Machine-learning estimates for possibly hypothetical materials (not simulated directly)

Calculations on a film of SiO2(100) (P4_12_12) on orthorhombic BaSiN2(010) with ML-r²SCAN+rVV10 yield a minimum distance across the interface d_min of 1.94 Å.
Calculations on P-3m1 Sb2Te(0001) on P42/mnm SnO2(100), fit 2 with ML-r²SCAN+rVV10 yield a minimum distance across the interface d_min of 2.74 Å.
With ML-r²SCAN+rVV10, we obtain for a film of anti-ThCr2Si2-type Gd2BiO2(101) on rhombohedral YOF(0001) a minimum distance across the interface d_min of 2.33 Å.
Calculations on a film of hexagonal V2AlC(0001) on tetragonal Nb21S8(110) with ML-r²SCAN+rVV10 yield a minimum distance across the interface d_min of 2.46 Å.
Calculations on a film of rhombohedral GeTe(11-20) on δ-NbN(100) with ML-r²SCAN+rVV10 yield a minimum distance across the interface d_min of 2.71 Å.
With ML-r²SCAN+rVV10, we obtain for Pmmn RuB2(110) on Fm-3m NaI(110), fit 2 a minimum distance across the interface d_min of 2.44 Å.
With ML-r²SCAN+rVV10, we obtain for a film of cubic ZnFe2O4(110) on zinc-blende BeTe(110) a minimum distance across the interface d_min of 1.53 Å.
With ML-r²SCAN+rVV10, we obtain for a film of chalcopyrite AgInTe2(001) on spinel CoGa2O4(100) a minimum distance across the interface d_min of 2.08 Å.
Calculations on a film of hexagonal La10Si8O3(10-10) on hexagonal Li3P(0001) with ML-r²SCAN+rVV10 yield a minimum distance across the interface d_min of 2.28 Å.
Calculations on a film of bcc Li(110) on cubic GaP(110) with ML-r²SCAN+rVV10 yield a minimum distance across the interface d_min of 2.43 Å.
With ML-r²SCAN+rVV10, we obtain for P4/mmm FePt(100) on P-3m1 CaMg2N2(0001) a minimum distance across the interface d_min of 2.05 Å.
Calculations on a film of hexagonal Hf3Al3C5(0001) on C15 MgCu2(111) with ML-r²SCAN+rVV10 yield a minimum distance across the interface d_min of 2.36 Å.
Calculations on a film of hexagonal TiB2(10-12) on half-Heusler TmNiSb(110) with ML-r²SCAN+rVV10 yield a minimum distance across the interface d_min of 2.10 Å.
With ML-r²SCAN+rVV10, we obtain for a film of tetragonal SrHCl(101) on trigonal La2O3(01-11), fit 2 a minimum distance across the interface d_min of 2.36 Å.
With ML-r²SCAN+rVV10, we obtain for a film of cubic ScAl3(110) on tetragonal Ca3BN3(100) a minimum distance across the interface d_min of 1.96 Å.
Calculations on Fm-3m ScSb(100) on Fm-3m HfN(100) with ML-r²SCAN+rVV10 yield a minimum distance across the interface d_min of 2.59 Å.